ML-DFT (r2SCAN) gives RuOsSi2 [Fm-3m] a plasma frequency of 5.9 eV.